# Values estimated by a neural network

[ML-r²SCAN+rVV10 shifted to the HSE06 gap] monoclinic NaTl3H6 (P2_1/c, No. 14): long-wavelength birefringence = 0.07
[ML-r²SCAN shifted to the HSE06 gap] LiPmVP3O12 (P-1): long-wavelength birefringence = 0.09
[ML-r²SCAN shifted to the HSE06 gap] orthorhombic LuCu(SO4)(OH)3 (Pnma, No. 62): long-wavelength birefringence = 0.04
[ML-r²SCAN+rVV10 shifted to the HSE06 gap] monoclinic TlScGeSe3 (P2_1/m, No. 11): long-wavelength birefringence = 0.3
[ML-r²SCAN+rVV10 shifted to the HSE06 gap] orthorhombic Cs2Ce2S5 (Cmce, No. 64): long-wavelength birefringence = 0.4
[ML-r²SCAN shifted to the HSE06 gap] orthorhombic KBaInO3 (Cmcm, No. 63): long-wavelength birefringence = 0.06
[ML-r²SCAN shifted to the HSE06 gap] orthorhombic Ca4Sc3Al3Hg2Se15 (Cmc2_1, No. 36): long-wavelength birefringence = 0.07
[ML-r²SCAN+rVV10 shifted to the HSE06 gap] C5H5Br2N (Pca21): long-wavelength birefringence = 0.27